{"formula": "Zr3Zn2In4Pt24", "sg": "Pnnm", "xc": "ML-r²SCAN", "Fermi velocity vF (rms) [×10⁵ m/s]": 3.4}
{"formula": "IrRh6Pd5", "sg": "Amm2", "xc": "ML-r²SCAN", "Fermi velocity vF (rms) [×10⁵ m/s]": 3.1}
{"formula": "Mo2Rh3In2", "sg": "R-3m", "xc": "ML-r²SCAN", "Fermi velocity vF (rms) [×10⁵ m/s]": 3.8}
{"formula": "Th5BiAs2", "sg": "I4/mcm", "xc": "ML-r²SCAN", "Fermi velocity vF (rms) [×10⁵ m/s]": 2.9}
{"formula": "Sc2TiFe18Pd12", "sg": "I-43m", "xc": "ML-r²SCAN", "Fermi velocity vF (rms) [×10⁵ m/s]": 2.9}
{"formula": "MgV2Ru3", "sg": "P4/mmm", "xc": "ML-r²SCAN", "Fermi velocity vF (rms) [×10⁵ m/s]": 3.4}
{"formula": "ZrNiHfAu", "sg": "Pmmm", "xc": "ML-r²SCAN", "Fermi velocity vF (rms) [×10⁵ m/s]": 4.0}
{"formula": "Ru6GaAl5", "sg": "Immm", "xc": "ML-r²SCAN", "Fermi velocity vF (rms) [×10⁵ m/s]": 5.4}